Calculated results with some random noise added

Q: What does approximate HSE06 give for diffusion of the Na_Be-V_Be complex in wurtzite BeO in P6_3mc (-3 charge state) (remark: The guest and the vacancy have formal charges of one sign, so they may repel, and be kept together only by the definition)?
A: The migration barrier (within the (0 0 1) plane) is 2.39 eV.

Task: estimate the approximate r2SCAN result for P diffusing interstitially in corundum Al2O3 in R-3c (+5 charge state) (remark: r2SCAN's barrier changed by +0.91 eV from the smaller supercell to the larger, so it may not be converged in the cell's size).
Answer: migration barrier (in all three dimensions) 3.77 eV

Task: estimate the approximate r2SCAN result for Ag diffusing interstitially in zircon-type HfSiO4 in I4_1/amd (neutral, unpaired electrons: 1).
Answer: migration barrier (along [0 0 1]) 0.09 eV

Task: estimate the approximate r2SCAN result for Pt diffusing interstitially in anatase TiO2 in I4_1/amd (+2 charge state).
Answer: migration barrier (in all three dimensions) 1.77 eV